Surrogate-model predictions

* PdSe2(001) [Pbca]/AlNbO4(001) [C2/m] interface: ML-estimated r2SCAN+rVV10 work of separation 0.3 J/m²
* NaYS2(10-14) [R-3m]/CaMg2Sb2(0001) [P-3m1] interface: ML-estimated r2SCAN+rVV10 work of separation 0.8 J/m²
* TbMg(100) [Pm-3m]/NbAu2(10-10) [P6/mmm] interface: ML-estimated r2SCAN+rVV10 work of separation 3.6 J/m²
* Pt3Sn(111)/N-terminated Ti3AlN(001) stack: ML-estimated r2SCAN+rVV10 (remark: this method has passed no lab check, and failed one on pairs that react) work of separation 3.4 J/m²
* TiIr3(110) [Pm-3m]/VTc(111) [Pm-3m] interface: ML-estimated r2SCAN+rVV10 work of separation 6.3 J/m²
* Pm-3m Ti3InN(100) on Pm-3m KZnF3(110): ML-estimated r2SCAN+rVV10 (remark: this method failed a lab check: work of separation) work of separation 1.4 J/m²
* BeSe(100) [F-43m]/C(110) [Fd-3m] interface: ML-estimated r2SCAN+rVV10 work of separation 1 J/m²
* Mg3Sb2(0001) [P-3m1]/Te2O5(100) [P2_1] interface: ML-estimated r2SCAN+rVV10 work of separation 3 J/m²
* Fe3Al2Si4(001) [Cmcm]/Ni3Sn4(100) [C2/m] interface: ML-estimated r2SCAN+rVV10 work of separation 3 J/m²
* SrZn2As2(0001) [P-3m1]/Er2O2Se(0001) [P-3m1] interface: ML-estimated r2SCAN+rVV10 work of separation 0.8 J/m²
* Bi2Te2S(0001) [R-3m]/ZrO2(100) [Pca2_1] interface: ML-estimated r2SCAN+rVV10 work of separation 0.3 J/m²
* VIr3(111) [Pm-3m]/BN(111)B [F-43m] interface: ML-estimated r2SCAN+rVV10 (remark: this method failed a lab check: work of separation) work of separation 3.1 J/m²
* Dy(10-10) [P6_3/mmc]/YZn(111) [Pm-3m] interface: ML-estimated r2SCAN+rVV10 work of separation 2.3 J/m²
* Ga(010)/LiCl(110) stack: ML-estimated r2SCAN+rVV10 (remark: this method failed a lab check: a work of adhesion's change between two substrates) work of separation 0.3 J/m²
* Hf(10-11) [P6_3/mmc]/Cu(111) [Fm-3m] interface: ML-estimated r2SCAN+rVV10 work of separation 3.7 J/m²
* Au(100) [Fm-3m]/Cu2CdSnS4(001) [I-42m] interface: ML-estimated r2SCAN+rVV10 (remark: this method failed a lab check: work of separation) work of separation 0.9 J/m²
* Fm-3m Au(110) on I41/a BaWO4(101): ML-estimated r2SCAN+rVV10 (remark: this method failed a lab check: work of separation) work of separation 0.5 J/m²
* NbRu(110) [P4/mmm]/TaC(100) [Fm-3m] interface: ML-estimated r2SCAN+rVV10 work of separation 3.6 J/m²
* Mo2GaC(10-12) [P6_3/mmc]/Pb(111) [Fm-3m] interface: ML-estimated r2SCAN+rVV10 work of separation 1.8 J/m²
* AcH2(111) [Fm-3m]/BN(0001) [P6_3/mmc] interface: ML-estimated r2SCAN+rVV10 (remark: this method failed a lab check: work of separation) work of separation 0.2 J/m²
* Cu3Au(111)/Ti5Si3(10−10) stack: ML-estimated r2SCAN+rVV10 (remark: this method has passed no lab check, and failed one on pairs that react) work of separation 3.2 J/m²
* Pd2B(110) [Pnnm]/CsS(011) [Immm] interface: ML-estimated r2SCAN+rVV10 (remark: this method failed a lab check: work of separation) work of separation 0.7 J/m²
* I4/mmm ZrH2(101) on R-3c Zr3O(11-23): ML-estimated r2SCAN+rVV10 work of separation 2.4 J/m²
* HoHg(111) [Pm-3m]/CaMg2As2(10-11) [P-3m1] interface: ML-estimated r2SCAN+rVV10 (remark: this method failed a lab check: work of separation) work of separation 1.4 J/m²
* Fd-3m LaRu2(110) on C2/m Pt3Si(10-1): ML-estimated r2SCAN+rVV10 work of separation 4.1 J/m²
* TmMg(110) [Pm-3m]/PaAs2(001) [P4/nmm] interface: ML-estimated r2SCAN+rVV10 work of separation 2.2 J/m²
* NiAl(110)/Al-terminated AlB2(0001) stack: ML-estimated r2SCAN+rVV10 (remark: this method has passed no lab check, and failed one on pairs that react) work of separation 2.9 J/m²
* TmTl(111) [Pm-3m]/RbNdSe2(0001) [R-3m] interface: ML-estimated r2SCAN+rVV10 (remark: this method failed a lab check: work of separation) work of separation 0.5 J/m²
* TiB(001) [Pnma]/Li(100) [Im-3m] interface: ML-estimated r2SCAN+rVV10 work of separation 2.5 J/m²
* Pnnm PtO2(010) on Pnma SrSnO3(001): ML-estimated r2SCAN+rVV10 work of separation 3 J/m²
* SiC(100) [F-43m]/LaSeF(0001) [P6_3/mmc] interface: ML-estimated r2SCAN+rVV10 work of separation 2.1 J/m²
* Mg3Nb6O11(11-20) [P-3m1]/CaCN2(01-12) [R-3m] interface: ML-estimated r2SCAN+rVV10 work of separation 1 J/m²